Machine-learning estimates, not calculations

estimated HSE06 predicts that the Mo interstitial with charge +2 in 4H-SiC has a long-range migration barrier of 3.24 eV.
estimated r2SCAN predicts that the Be_Ti-V_Ti pair, q = -6 in TiO2 (P42/mnm) (rutile) has a kinetic barrier to long-range diffusion of 1.48 eV.
surrogate r2SCAN gives W migration by the interstitial mechanism in SrTiO3 (I4/mcm) (tetragonal, charge +4) an energy barrier for diffusion (excluding formation) of 2.76 eV.
ML-predicted r2SCAN predicts that the +2 state of interstitially diffusing Ti in diamond has a diffusion barrier of 2.34 eV.
surrogate r2SCAN predicts that the F interstitial in charge state +1 in GaN (P63mc) (wurtzite) has a hopping barrier for long-range diffusion of 1.82 eV.
ML-estimated HSE06 predicts that mobile interstitial Sn, q = +2 in CdTe (zinc-blende) has a migration barrier of 0.92 eV.
estimated HSE06 predicts that Zr_i in charge state +1 in β-Si3N4 has a long-range migration barrier of 1 eV.
ML-predicted r2SCAN predicts that the +2 state of diffusing Fe interstitials in SiGe (F-43m) (ordered zinc-blende) has a migration enthalpy of 0.65 eV.
estimated r2SCAN gives vacancy-assisted F on Ti sites (with V_Ti) in TiC (rock-salt) an energy barrier for diffusion (excluding formation) of 4.65 eV.
ML-estimated HSE06 predicts that interstitially diffusing Cr with charge +3 in WS2 (bulk 2H) has a migration enthalpy of 1.4 eV.
ML-predicted r2SCAN predicts that interstitially diffusing Lu, q = +3 in ZrO2 (P42/nmc) (tetragonal) has a migration enthalpy of 2.45 eV.
ML-estimated r2SCAN predicts that interstitial Nb atoms carrying total charge +5 in Al2O3 (corundum) has a hopping barrier for long-range diffusion of 4.69 eV.